- a-SiO₂ with a TcW metal gate: ML-DFT (r2SCAN) (remark: a learned potential made the glass) unrelaxed work of adhesion 1.61 J/m²
- a-Al₂O₃ with a crystalline AgHf metal gate: ML-DFT (r2SCAN) (remark: a learned potential made the glass) unrelaxed work of adhesion 2.62 J/m²
- crystalline W3AlN4 on amorphous HfO2 with 7 O/nm² between them: ML-DFT (r2SCAN) (remark: a learned potential made the glass) unrelaxed work of adhesion 4.52 J/m²
- a-HfO₂ with a Sn₃Tc metal gate: ML-DFT (r2SCAN) (remark: a learned potential made the glass) unrelaxed work of adhesion 0.42 J/m²
- a-Al₂O₃ with a crystalline Ir₃Ru metal gate: ML-DFT (r2SCAN) (remark: a learned potential made the glass) unrelaxed work of adhesion 1.28 J/m²
- Zr3In on amorphous HfO2: ML-DFT (r2SCAN) (remark: a learned potential made the glass) unrelaxed work of adhesion 2.84 J/m²
- a-ZrO₂ with a crystalline Ir₃Ta metal gate, with 4.5 O/nm² at the interface: ML-DFT (r2SCAN) (remark: a learned potential made the glass) unrelaxed work of adhesion 3.62 J/m²
- a-ZrO₂ with a CoV metal gate, with 4.5 O/nm² at the interface: ML-DFT (r2SCAN) (remark: a learned potential made the glass) unrelaxed work of adhesion 3.29 J/m²
- a-ZrO₂ with a Cu₃Au metal gate: ML-DFT (r2SCAN) (remark: a learned potential made the glass) unrelaxed work of adhesion 1.02 J/m²
- Cu3Ga on amorphous Al2O3: ML-DFT (r2SCAN) (remark: a learned potential made the glass) unrelaxed work of adhesion 0.82 J/m²
- a-HfO₂ with an Al₃Os metal gate, with 2 O/nm² at the interface: ML-DFT (r2SCAN) (remark: a learned potential made the glass) unrelaxed work of adhesion 3.00 J/m²
- a-Al₂O₃ with an Al₃Pd metal gate: ML-DFT (r2SCAN) (remark: a learned potential made the glass) unrelaxed work of adhesion 1.61 J/m²